All values below are estimates from a machine-learned model of what the named method would give, not calculations or measurements. Some random noise has been added.

The table lists the ML-predicted r2SCAN bulk-to-interface transfer energy (dopant energy at the best interface site minus that in the semiconductor) for the Ag_i defect at the Si(001) face beneath a layer of Er (hcp) (remark: an idealized interface) as -3.1 eV.
Here the interfacial segregation energy (energy at the preferred interface site, taking the semiconductor interior as zero) for the Mo_i defect at the buried interface of LaGe-covered SiGe(110) (remark: an idealized interface) is given by ML-predicted r2SCAN as -1.4 eV.
We report the ML-predicted r2SCAN interface segregation energy (referenced to the dopant inside the semiconductor, negative if the best interface site attracts it) for one Zr atom in an interstitial position at the Si3Ge(001) face beneath a layer of amorphous HfO2 (remark: an idealized interface; a learned potential made the glass) as about -1.8 eV.
Property: interface segregation energy (lowest-energy interface site minus semiconductor bulk site); system: the TaGe2 (CrSi2 type)/Si(001) heterointerface hosting the In-on-Si substitution (remark: an idealized interface); ML-predicted r2SCAN value: about -1.6 eV.
For a substitutional Zn atom at the interface that SiGe3(001) forms with amorphous Y0.8Ta0.2O1.7 (remark: an idealized interface; a learned potential made the glass), we find the ML-predicted r2SCAN interfacial dopant segregation energy to be about -0.1 eV.
What does ML-predicted r2SCAN give for the energy of segregation (dopant at the optimal interface site minus dopant in the semiconductor) of the C interstitial at the boundary between SiGe(001) and a film of TiSb (relaxed from COD 1531830) (remark: an idealized interface)? -3.5 eV.
Modelling an extra Mo atom between lattice sites at an interface site in the Ni2Ga3/Si(110) stack (remark: an idealized interface) with ML-predicted r2SCAN, one finds that the segregation energy (final minus initial energy as the dopant leaves the semiconductor interior for the best interface site) is -1.88 eV.
Question: For Ni at an interstitial site located at the Si(001)/Rh3Se8 boundary (remark: an idealized interface), what is the bulk-to-interface segregation energy in ML-predicted r2SCAN? Answer: -0.6 eV.
For the bulk-to-interface segregation energy for substitutional Ge on the Si site at the interface of ScNi2Ga on Si(110) (remark: an idealized interface), the ML-predicted r2SCAN value is 0.3 eV.
In the case of one O atom in an interstitial position at the interface of Ge(001) with an overlayer of amorphous TiO2 (remark: an idealized interface; a learned potential made the glass), the interface segregation energy (lowest-energy interface site minus semiconductor bulk site) from ML-predicted r2SCAN is -1.37 eV.
Here the interface segregation energy (referenced to the dopant inside the semiconductor, negative if the best interface site attracts it) for the Ti3Sb/Si(001) interface with the F interstitial (remark: an idealized interface) is given by ML-predicted r2SCAN as about -1.6 eV.
Based on ML-predicted r2SCAN, the segregation energy (negative when the best interface site is more stable than a site inside the semiconductor) for a single F interstitial at the junction of amorphous Hf0.7Al0.3O1.59N0.18 and SiGe(001) (remark: an idealized interface; a learned potential made the glass) is estimated at -1.46 eV.
At the ML-predicted r2SCAN level, the segregation energy for one Ga atom in place of a host Si atom at the Er/Si(110) interface (remark: an idealized interface) is -0.72 eV.
